Machine-learning estimates for materials that may not exist (not calculations).

| compound | space group | method | compression modulus [GPa] |
|---|---|---|---|
| monoclinic LiNi4Sb15As9 | #8 | ML-r2SCAN+rVV10 | 63 |
| trigonal Na5Lu2Sc3Zn5N10 | #157 | ML-r²SCAN | 112 |